- Ba4GeSe5 in I4: ML-r2SCAN+rVV10 hole mass 2.07 m_e